Values estimated by a neural network (not simulated directly)

Within ML-r2SCAN, a (331) slab of Be4 S1 Te3 (P-43m, #215) is found to have a surface formation energy of 0.58 J/m^2.